Estimates, from a fitted model

For each compound: ML-estimated formation enthalpy [eV/atom]; ML-estimated volume per atom [Å³]
Na$_{3}$Tc$_{3}$H$_{6}$C$_{10}$O$_{20}$ -1.18, 12.68
KBS$_{2}$O$_{8}$ -1.90, 13.20
MoCuCa$_{2}$O$_{6}$ -2.42, 11.87
K2TcBr6 -1.28, 31.2
CaS$_{2}$ -1.64, 21.5
CrKF$_{6}$ -2.57, 14.31
Cu$_{2}$Co$_{2}$Be$_{13}$Nd -0.19, 10.27
Sc$_{3}$Ce$_{2}$B$_{2}$N$_{7}$ -1.73, 11.90
Mn$_{4}$TiSe$_{2}$O$_{14}$ -1.75, 13.00
La$_{7}$O$_{3}$ -1.88, 25.5
Gd2Pd -0.62, 25.9
HfDyH$_{7}$ -0.46, 8.53
Nd$_{2}$Pd$_{1.7}$Mg$_{1.3}$ [P4/mbm] -0.65, 23.8
Bi$_{4}$Eu -0.44, 32.8
ZrRb$_{4}$O$_{4}$ -2.29, 22.7
FeHS$_{2}$ -0.41, 17.12